orthorhombic (H3O)F [Pnma] by ML-HSE06 => predicted electronic band gap 9.06 eV
orthorhombic Sr3Cu2O5 [Immm] by ML-r2SCAN => valence-band hole effective mass 0.94 m₀
trigonal Y3RhAg2(11-20) surface [P-3m1] by ML-r2SCAN => E_vac − E_F 3.35 eV
P-3m1 SrMg2N2 (10-11) grown on P4/nmm PbBrF (001) by ML-r2SCAN+rVV10 with HSE06 band edges => valence band step from PbBrF to SrMg2N2 3.18 eV